# Values estimated by a neural network

ML-DFT (r2SCAN) predicts that intermetallic Cr2Pd9Pt in #123 has an electron-phonon resistivity at 300 K of 36.0 μΩ·cm.
ML-DFT (r2SCAN) predicts that the (102) surface of Hf7PbS8O8 in P2/m has an ionization potential (IP) of 6.02 eV.
ML-DFT (r2SCAN) gives Y in Pt at 500 K a grain boundary segregation free energy of -0.75 eV.
ML-DFT (r2SCAN) gives the crystalline V3Pt/a-ZrO2 interface (remark: a learned potential made the glass; this method failed a lab check) a Φm,eff of 3.91 eV.
ML-DFT (r2SCAN) predicts that the (40-41) surface of Pb2HfTiO6 in R3 has an ionization potential (IP) of 5.72 eV.
ML-hybrid DFT (HSE06) gives CdLi2SiO4 in #121 a predicted energy band gap of 4.40 eV.
ML-DFT (r2SCAN) predicts that SnMg2Li4GeTe4Se4 in #8 has a Tr(κL)/3 of the isotopically pure material at 300 K (BTE, r2SCAN functional) of 3.2 W m⁻¹ K⁻¹.
an ML model of a dielectric-dependent hybrid with spin–orbit coupling gives the K0.5Na0.5Ta0.25Nb0.75O3/BaxCa1−xTiO3 (x = 0.5) heterojunction, (001) orientation, at the in-plane lattice constant of K0.5Na0.5Ta0.25Nb0.75O3 (remark: this method failed a lab check) an Ev(first layer) - Ev(second layer) of -0.22 eV.
ML-DFT (r2SCAN) predicts that an ErSb contact to H-terminated diamond (110) has an interface energy of 0.23 J/m^2.
ML-r2SCAN+rVV10 predicts that melt-quenched amorphous silicon germanium gallium oxide (Ge/(Si+Ge+Ga) = 0.34, Ga/(Si+Ge+Ga) = 0.18) (remark: a learned potential made the glass) has a formation energy per atom of -2.35 eV/atom.
ML-r2SCAN with HSE06 band edges predicts that a Ho-for-Li substitution (Ho_Li) in Li2PaUO6 (lithium protactinium uranium oxide) in #148 (remark: further charges may be stable; 4f levels left out) has a (0/-) CTL above the VBM of 3.33 eV.
ML-r2SCAN+rVV10 with HSE06 band edges gives the antiperovskite K3OI (100)/trigonal Tm2O2S (0001) interface (remark: 4f levels left out) an Ev(film) - Ev(substrate) of 0.41 eV.
ML-DFT (r2SCAN) gives ZrPr5TeO10F3 in #5 a static k value of 18.2.
ML-DFT (r2SCAN) predicts that AuUTe in P3m1 has an electron-phonon resistivity at 300 K of 115 μΩ·cm.
ML-r2SCAN+rVV10 with HSE06 band edges predicts that the β-Mg2Si (110)/cubic SrTiO3 (100) interface has an Ev(film) - Ev(substrate) of 3.21 eV.
ML-DFT (r2SCAN) gives the intermetallic YbNiGa4(010) surface in #63 an electron work function of 4.29 eV.